Machine-learning estimates for materials that may not exist

single-layer HfS2 in contact with Hf(0001) by ML-r2SCAN+rVV10 → unrelaxed work of separation 2.71 J/m²
single-layer phosphorene in contact with TaSe2 by ML-r2SCAN+rVV10 → unrelaxed work of separation 0.30 J/m²
single-layer GaSe in contact with RhTe2 by ML-r2SCAN+rVV10 → unrelaxed work of separation 0.26 J/m²
single-layer BiOI in contact with Ir(111) by ML-r2SCAN+rVV10 → unrelaxed work of separation 0.59 J/m²